Q: What does ML-r2SCAN+rVV10 give for Cu2AgP2 (Cmcm, No. 63)?
A: The K_0 is 114 GPa.

Task: estimate the ML model of the study of a defect (r2SCAN, against HSE06's band edges) result for a Sb_Ti center in zinc metatitanate (R3c, No. 161) (remark: further charges may be stable).
Answer: defect formation energy for a midgap Fermi level, minimized over the allowed atomic chemical potentials -0.58 eV

Q: What does ML-r2SCAN give for TaRuCu2 (I4/mmm, No. 139)?
A: The estimated band gap is 0.00 eV.

Task: estimate the ML-r2SCAN result for Li2CdSiSn2TeSe10 (P-1).
Answer: CBM effective mass 0.67 m_0

Task: estimate the ML-r2SCAN result for a neutral Vac_In center in ScIn12 (I4/mmm, No. 139) (under indium-rich conditions).
Answer: defect formation energy -0.07 eV

Q: What does ML-PBEsol give for La2AlCu3Pd (P4_2/mnm, No. 136)?
A: The formation energy is -0.39 eV/atom.

Q: What does ML-HSE06 with spin–orbit coupling give for an In0.9375Ga0.0625Sb/AlSb heterostructure, pseudomorphic on In0.8125Al0.1875Sb(001) (remark: this method failed a lab check)?
A: The E_c(AlSb) - E_c(In0.9375Ga0.0625Sb) is 0.67 eV.

Q: What does ML-r2SCAN+rVV10 give for the (10-10) surface of RhTeBr (P3m1, No. 156)?
A: The surface formation energy is 0.75 J/m2.

Task: estimate the ML-r2SCAN+rVV10 with HSE06 band edges result for R32 Ga7Te10(01-12) covered by P2_1/m MoTe2(001) (remark: this method failed a lab check).
Answer: Schottky barrier to the conduction band 1.03 eV

Task: estimate the ML-r2SCAN+rVV10 result for RhTe2/1L MoSSe (Se side down).
Answer: ideal work of separation (unrelaxed) 0.32 J/m2

Task: estimate the ML-r2SCAN+D3 result for a-Ge0.18Sb0.28Te0.05Se0.49 (remark: a learned potential made the glass).
Answer: estimated band gap excluding tail states 1.39 eV

Q: What does ML-r2SCAN+rVV10 give for the (01-12) surface of BiRuO5 (R-3c, No. 167)?
A: The surface formation energy is 0.36 J/m2.